Surrogate-model predictions (not simulated directly)

Formula & Space group & Case & Method & ρc_v [MJ/(m³ K)] \\
\hline
RbCoCl3 & P63/mmc & at 300 K & ML-r2SCAN+U+rVV10 & 1.59 \\